Surrogate-model predictions

Within estimated HSE06, the complex formed by an In dopant on an Al site and a Be dopant on an Al site in θ-Al2O3 in C2/m is found to have a pair binding energy for Be_Al⁺¹ + In_Al⁰ ⇌ (Be_Al-In_Al)⁺¹ (positive if bound) of 0.17 eV.
Within ML-predicted HSE06, Ca on Hf's site next to Mo on Hf's site in monoclinic HfO2 in P21/c is found to have a pair binding energy for Ca_Hf⁻² + Mo_Hf⁺¹ ⇌ (Ca_Hf-Mo_Hf)⁻¹ (positive if bound) of 0.65 eV.
Within surrogate HSE06, the complex formed by a Ta dopant on a W site and a S dopant on a Se site in 2H-WSe2 in P63/mmc is found to have a pair binding energy for neutral defects (positive if bound) of 0.02 eV.
Within surrogate HSE06, diffusion of interstitial Nb in α-quartz SiO2 (singly positive) is found to have a migration barrier of 1.16 eV.